Learned estimates of DFT results for possibly hypothetical materials (not simulated directly).

Compound & Space group & Theory & Remark & Result \\
\hline
germanium(001) contacted by ZrGa$_{2}$ & - & ML-DFT-r2SCAN & - & specific interface energy γ$_{i}$ 0.77 J/m² \\
Mg$_{4}$La$_{3}$Ge$_{4}$ & Immm & ML-DFT-r2SCAN & - & bulk elastic modulus 62 GPa \\
amorphous Ge23S47Se30 & - & ML-r2SCAN+rVV10 & a learned potential made the glass & material density 3.13 g/cc \\
InGaN (In fraction 0.125)/In$_{0.3125}$Al$_{0.625}$Ga$_{0.0625}$N heterojunction, (0001) orientation, at the in-plane lattice constant of AlN & - & ML-HSE06 with spin–orbit coupling & this method failed a lab check & CBO (second layer relative to the first layer) 0.05 eV \\